Machine-learning estimates, not calculations

Crystal  Case  Theory  Remark  Location of ε(+3/+2) above the valence band edge [eV]
ferroelectric orthorhombic HfO2  one K atom in an interstitial position next to interstitial Cu  ML-predicted HSE06  shallow levels aren't counted  2.1